Within ML-r2SCAN with HSE06 band edges, Ga_Mg in CaMg₂S₃ (P3̄m1, no. 164) (in the growth limit that most favours this defect) (remark: further charges may be stable) is found to have a formation energy ΔEf with the Fermi level at the center of the bandgap of 0.8 eV.

O vacancy in BiSbO4 (P21/c) (in the growth that favours it most) was studied in ML-r2SCAN with HSE06 band edges (remark: further charges may be stable), where its formation energy ΔEf with the Fermi level at the center of the bandgap equals 0.8 eV.

Na_Sr in strontium selenogallate (Cmc2₁, no. 36) (in the growth limit that most favours this defect) was studied in ML-r2SCAN with HSE06 band edges (remark: further charges may be stable), where its formation energy ΔEf with the Fermi level at the center of the bandgap equals 0.1 eV.

S_Te in magnesium telluride (P6₃/mmc, no. 194) was studied in an ML model of the study of a defect (r2SCAN+rVV10, against HSE06's band edges) (remark: further charges may be stable), where its defect formation energy at mid-gap under the most favorable growth conditions equals 0.5 eV.

Al_Si in Cu₂BeSiS₄ (I4̄2m, no. 121) (in the growth limit that most favours this defect) was studied in ML-r2SCAN with HSE06 band edges (remark: further charges may be stable), where its formation energy ΔEf with the Fermi level at the center of the bandgap equals -0.2 eV.

Al_Ge in Ag₂CdGeSe₂S₂ (Fmm2, no. 42) (in the growth limit that most favours this defect) was studied in ML-r2SCAN+rVV10 with HSE06 band edges (remark: further charges may be stable), where its formation energy ΔEf with the Fermi level at the center of the bandgap equals 0.5 eV.

Within an ML model of the study of a defect (r2SCAN, against HSE06's band edges), N_O in HfZr₂GeO₈ (I4̄2m, no. 121) (remark: further charges may be stable) is found to have a defect formation energy at mid-gap under the most favorable growth conditions of 2.1 eV.

V_Rb in rubidium uranate (I4/mmm, no. 139) (in the growth limit that most favours this defect) was studied in ML-r2SCAN with HSE06 band edges (remark: further charges may be stable), where its formation energy ΔEf with the Fermi level at the center of the bandgap equals 0.7 eV.

Rb_Ca in Ca₂SnS₄ (P2₁/m, no. 11) (in the growth limit that most favours this defect) was studied in ML-r2SCAN+rVV10 with HSE06 band edges (remark: further charges may be stable), where its formation energy ΔEf with the Fermi level at the center of the bandgap equals 0.5 eV.

Within ML-r2SCAN+rVV10 with HSE06 band edges, Hᵢ in PNF₂ (Cmc2₁, no. 36) (in the growth limit that most favours this defect) (remark: further charges may be stable) is found to have a formation energy ΔEf with the Fermi level at the center of the bandgap of 2.2 eV.

Within ML-r2SCAN with HSE06 band edges, Sb_Si in Ba₈PtSi₂O₁₄ (C2/m, no. 12) (in the growth limit that most favours this defect) (remark: further charges may be stable) is found to have a formation energy ΔEf with the Fermi level at the center of the bandgap of 1.5 eV.

Kᵢ in K₂Pd₂V₂OS₇ (I4̄m2, no. 119) (in the growth limit that most favours this defect) was studied in ML-r2SCAN with HSE06 band edges (remark: further charges may be stable), where its formation energy ΔEf with the Fermi level at the center of the bandgap equals 1.0 eV.